crystal; space group; theory; CBM effective mass [mₑ]
Sr2GaSnP; #11; ML-r²SCAN+rVV10; 0.43
Ba3PO2N2F; C2/c; ML-r2SCAN; 1.04
MnFeF6; P21/c; ML-r²SCAN+U+rVV10; 3.2
K3GdP2S8; Pnma; ML-r²SCAN+rVV10; 2.42
V2MoO5; P2/c; ML-r²SCAN+U; 5.4
Ga2Si3Ge3N10; #173; ML-r2SCAN; 0.33
Al5RuSi3O15; P21/m; ML-HSE06 with spin-orbit coupling where it matters, over all directions; 13.6
BaCd2Ga2AgAsSe8; #2; ML-r²SCAN+rVV10; 0.61
NaScS2; #166; ML-r2SCAN; 0.71
S17H14Se3; #36; ML-r²SCAN+rVV10; 2.08
Rb2Ni2O3; #62; ML-r²SCAN+U; 12.6
NpSe2H; #59; ML-r²SCAN+rVV10; 5.7
Ba2SrSnS4; #74; ML-r²SCAN+rVV10; 0.43
Ru3(GeO)6Br6·8H2O; #2; ML-r²SCAN+rVV10; 3.0
At3H15C13Br4O3; #187; ML-r²SCAN+rVV10; 2.37
Lu2HfMnO6; #14; ML-r²SCAN+U, without spin-orbit coupling, over all directions; 1.57